Predictions of a model fitted to DFT for possibly hypothetical materials

1. Zr2Ni12C7 (zirconium nickel carbide) (space group P-6), zirconium–nickel anti-site defect pair, charge: 0: ML-r2SCAN meta-GGA defect formation energy E_form of a closely spaced antisite pair 2.26 eV
2. amorphous Ti29.9Nb7.5O31.3N31.3: ML-r2SCAN+rVV10 (remark: a learned potential made the glass) modulus of elasticity 154 GPa
3. monolayer α-In2Se3 (tetrahedral In down) on Mo(100): ML-r2SCAN+rVV10 unrelaxed work of separation W_sep 5.44 J m⁻²
4. intermetallic CaMg2PtZn (space group I4mm): ML-r2SCAN meta-GGA formation energy per atom -0.52 eV/atom
5. Mn1 O1 Pt6 (space group P4/mmm): ML-DFT (PBEsol) resistivity ρ at 300 K 24.1 μΩ·cm
6. Cu4MnSe4 (copper manganese selenide) (space group I-42m): ML-HSEsol predicted energy band gap 0.00 eV
7. (31-42)-oriented intermetallic YIr2Os2Pt surface (space group R3m): ML-RPBE adsorption energy of atomic nitrogen at the GGA-RPBE level -1.01 eV
8. intermetallic Lu5Pd5Pt2 (space group C2/m): ML-r2SCAN meta-GGA formation energy per atom -1.06 eV/atom
9. Tl4MoF7 (space group P2221): ML-r2SCAN+U and HSE06 εs 16.5
10. Fm-3m ZrN(100) on Fm-3m ZrO2(111): ML-r2SCAN+rVV10 with HSE06 band edges (remark: this method failed a lab check) n-type SBH 0.50 eV
11. Si5O4N4 (space group Pmc21), (110) surface, from the bulk band edges: ML-r2SCAN meta-GGA ionization potential (IP) 7.24 eV
12. InAlAs (In content 62.5%)–GaAsSb (Sb content 87.5%) heterointerface (substrate: InP(001)): ML-HSE06 + SOC (remark: this method failed a lab check) valence-band offset (In0.625Al0.375As minus GaAs0.125Sb0.875) -0.93 eV
13. intermetallic Zr2Nb4In (space group P6_3mc): ML-r2SCAN meta-GGA predicted energy band gap 0.00 eV
14. (0001)-oriented S1 Te4 Zn5 surface (space group R3m), from the bulk band edges: ML-r2SCAN meta-GGA ionization potential (IP) 5.14 eV
15. Hg3 Ra1 S3 Se7 Tl4 (space group P-1), neutral Ra vacancy (VRa), radium chemical potential at its upper limit: ML-r2SCAN+rVV10 E_f 6.39 eV
16. amorphous Si18.4Sr15.2Al7.4O50.7N8.3: ML-r2SCAN meta-GGA (remark: a learned potential made the glass) predicted energy gap including band tails 3.47 eV
17. (110)-oriented intermetallic Mo2ZrAl surface (space group Fm-3m): ML-r2SCAN meta-GGA O adsorption energy (r2SCAN) -2.34 eV
18. AlGaAs (Al content 93.75%)–Al0.375Ga0.625As0.8125P0.1875 heterointerface (substrate: GaP0.9375Sb0.0625(001)): ML-HSE06 + SOC (remark: this method failed a lab check) conduction-band offset (Al0.375Ga0.625As0.8125P0.1875 minus Al0.9375Ga0.0625As) 0.28 eV
19. (112)-oriented Cr1 Gd2 O8 Si1 surface (space group I-4), from the bulk band edges: ML-HSE06 hybrid DFT ionization potential (IP) 8.07 eV
20. Ba1 Cu2 Ge1 Se4 (space group P3_121): ML-r2SCAN+rVV10 conduction-band effective mass 0.185 m0
21. W2N (tungsten nitride) (space group Pbcn): ML-r2SCAN meta-GGA average linear thermal expansion coefficient at 300 K 4.9 ppm/K
22. (113)-oriented Ge1 Se1 Tl2 surface (space group P-4m2): ML-r2SCAN+rVV10 surface energy per unit area 0.36 J m⁻²
23. Hf (space group P63/mmc), dilute Ag solute: ML-r2SCAN meta-GGA solution enthalpy referenced to the pure solute element 0.45 eV
24. Zn0.375Cd0.625S0.6875Te0.3125–In0.5Al0.4375Ga0.0625As heterointerface (substrate: InP(001)): ML-HSE06 + SOC (remark: this method failed a lab check) conduction-band offset (In0.5Al0.4375Ga0.0625As minus Zn0.375Cd0.625S0.6875Te0.3125) 0.17 eV
25. intermetallic La3In5 (space group Cmcm): ML-r2SCAN+rVV10 formation energy per atom -0.69 eV/atom
26. Ge–AlAsP (P content 68.75%) heterointerface (substrate: AlP(001)): ML-HSE06 + SOC (remark: this method failed a lab check) valence-band offset (Ge minus AlAs0.3125P0.6875) 1.68 eV
27. amorphous C70H30 at 2.413 g/cm³: ML-r2SCAN+rVV10 (remark: a learned potential made the glass) modulus of elasticity 342 GPa
28. KBaMnO4 (potassium barium manganese oxide) (space group Pnma), 300 K: ML-r2SCAN+U isotopically pure lattice thermal conductivity 0.81 W/(m·K)
29. Ca13Ta3Mo9O36 (calcium tantalum molybdenum oxide) (space group P1): ML-r2SCAN meta-GGA formation energy per atom -2.79 eV/atom
30. intermetallic Cd2Ag7Au (space group Imm2): ML-r2SCAN meta-GGA resistivity ρ at 300 K 4.8 μΩ·cm
31. Pb3Tc deposited on a-Al2O3, with 4.5 O/nm² at the interface: ML-r2SCAN meta-GGA (remark: a learned potential made the glass; this method failed a lab check) effective metal work function 4.65 eV
32. monolayer GeS on AuIn2(111): ML-r2SCAN+rVV10 with HSE06 band edges (remark: this method failed a lab check) n-type SBH 0.87 eV